Estimated by a model fitted to DFT

Within ML-predicted HSE06 hybrid DFT, a Cl_{O}-Cl_{i} pair in α-SnO in P4/nmm, no. 129 is found to have a binding energy E_b for p-type limit, E_F = E_v (positive if bound) of -0.08 eV.

Be on Si's site next to Cr on C's site in 4H-SiC in P63mc was studied in ML-HSE06 hybrid DFT, where its binding energy E_b for (Be_{Si}-Cr_{C})•• from Be_{Si}× + Cr_{C}•• (positive if bound) equals 2.58 eV.